Rough figures, taken from calculations and perturbed at random

approximate r²SCAN run on zinc-blende GaP [F-43m, cubic], V_Ga-mediated Be_Ga diffusion, -4 charge state (remark: The guest and the vacancy have formal charges of one sign, so they may repel, and be kept together only by the definition) finished: 3D migration energy barrier E_m = 2.35 eV
approximate HSE06 run on monoclinic ZrO2 [P21/c], Ga on Zr's site next to N on O's site finished: complex binding energy (energy cost of separating the pair) for (Ga_Zr–N_O)^4+ formed from Ga_Zr^- + N_O^5+ = 2.26 eV
approximate HSE06 run on B1 MgO, complex of a H interstitial defect and substitutional Sc on the Mg site (H_i–Sc_Mg) finished: (2+/0) level relative to the valence band maximum = 4.27 eV
approximate r²SCAN run on zircon-type ZrSiO4 [I41/amd, tetragonal], B_i migration, -1 charge state finished: 3D migration energy barrier E_m = 1.3 eV
approximate HSE06 run on ordered Hf0.5Zr0.5O2 [Pc, monoclinic], complex of a H interstitial defect and substitutional Sc on the Hf site (H_i–Sc_Hf), ordered mixed crystal finished: complex binding energy (energy cost of separating the pair) for neutral pair from neutral constituents = 4.95 eV
approximate r²SCAN run on fluorite-type NiSi2 [Fm-3m, cubic], V_Ni-mediated Ag_Ni diffusion (remark: In r2SCAN the search met a form with two or more host atoms on other elements' sites, 3.2 eV under the path's top) finished: 3D migration energy barrier E_m = 3.56 eV
approximate HSE06 run on 2H-WSe2, complex of a W monovacancy and substitutional Cl on the Se site (V_W–Cl_Se) finished: complex binding energy (energy cost of separating the pair) for neutral pair from neutral constituents = 2.65 eV
approximate HSE06 run on α-Al2O3 [R-3c, rhombohedral], complex of a Cu interstitial defect and substitutional C on the O site (Cu_i–C_O) (remark: C_O–Cu_i(+8) may not be converged; C_O(+6) may not be converged; a level of C_O–Cu_i may be missing) finished: complex binding energy (energy cost of separating the pair) for (C_O–Cu_i)^8+ formed from C_O^6+ + Cu_i^2+ = -2.98 eV
approximate HSE06 run on monoclinic Ga2O3, complex of a Li interstitial defect and substitutional Li on the Ga site (Li_i–Li_Ga) finished: (0/-) level relative to the valence band maximum = 0.51 eV
approximate HSE06 run on 4H-SiC, complex of a F interstitial defect and a F interstitial defect (F_i–F_i) (remark: the host may rearrange around F_i–F_i(+2)) finished: (2+/0) level relative to the valence band maximum = 0.96 eV
approximate HSE06 run on bixbyite In2O3, complex of substitutional W on the In site and substitutional C on the O site (W_In–C_O) (remark: a level of C_O–W_In may be missing) finished: complex binding energy (energy cost of separating the pair) for (C_O–W_In)^+ formed from C_O^2+ + W_In^3+ + 4 e⁻ = 2.28 eV
approximate HSE06 run on wurtzite GaN [P63mc, hexagonal], complex of a N monovacancy and substitutional Fe on the Ga site (V_N–Fe_Ga) finished: complex binding energy (energy cost of separating the pair) for (Fe_Ga–V_N)^- formed from Fe_Ga^- + V_N^0 = 1.74 eV
approximate r²SCAN run on diamond-cubic Si [Fd-3m, cubic], Ag_i migration, +1 charge state finished: 3D migration energy barrier E_m = 0.56 eV
approximate HSE06 run on o-HfO2 [Pca21, orthorhombic], substitutional Ta on the Hf site (Ta_Hf) (remark: some electrons of Ta_Hf(-4) may be the host's own; some electrons of Ta_Hf(-5) may be the host's own; Ta_Hf(-5) may not be converged) finished: (4-/5-) level relative to the valence band maximum = 6.03 eV
approximate r²SCAN run on orthorhombic YF3 [Pnma, orthorhombic], N_i migration, -3 charge state (remark: r2SCAN's barrier changed by +0.31 eV from the smaller supercell to the larger, so it may not be converged in the cell's size) finished: migration barrier along [0 0 1] = 1.35 eV
approximate r²SCAN run on rock-salt TaC [Fm-3m, cubic], V_Ta-mediated Nb_Ta diffusion finished: 3D migration energy barrier E_m = 5.3 eV
approximate HSE06 run on Si2N2O [Cmc21, orthorhombic], complex of a N monovacancy and substitutional Al on the Si site (V_N–Al_Si) (remark: Al_Si–v_N can rearrange into a lower defect) finished: (-/2-) level relative to the valence band maximum = 4.4 eV
approximate HSE06 run on HfSiO4 [I41/amd, tetragonal], complex of substitutional La on the Hf site and substitutional F on the O site (La_Hf–F_O) finished: complex binding energy (energy cost of separating the pair) for (F_O–La_Hf)^+ formed from F_O^+ + La_Hf^0 = 0.58 eV
approximate HSE06 run on beta-Si3N4, complex of Si on the N site and substitutional Mg on the Si site (Si_N–Mg_Si) finished: complex binding energy (energy cost of separating the pair) for Fermi energy at the valence band edge = 8.7 eV
approximate HSE06 run on C [Fd-3m], Al on C's site next to B on C's site finished: (-/2-) level relative to the valence band maximum = 3.66 eV
approximate HSE06 run on alpha-quartz GeO2, complex of substitutional N on the O site and substitutional N on the O site (N_O–N_O) finished: complex binding energy (energy cost of separating the pair) for (N_O–N_O)^0 formed from N_O^0 + N_O^0 = 0.89 eV
approximate HSE06 run on diamond-cubic Ge, complex of a substitutional As atom and a substitutional As atom (As_Ge–As_Ge) finished: complex binding energy (energy cost of separating the pair) for Fermi energy at the conduction band edge = -0.02 eV
approximate HSE06 run on wurtzite AlN, complex of substitutional Si on the Al site and substitutional Li on the Al site (Si_Al–Li_Al) finished: complex binding energy (energy cost of separating the pair) for (Li_Al–Si_Al)^0 formed from Li_Al^- + Si_Al^+ = 0.73 eV
approximate HSE06 run on hexagonal La2O3 [P-3m1, trigonal], substitutional N on the O site (N_O) (remark: the host may rearrange around N_O(+7); N_O(+7) may not be converged; the host may rearrange around N_O(+5); N_O(+5) may not be converged) finished: (7+/5+) level relative to the valence band maximum = -0.21 eV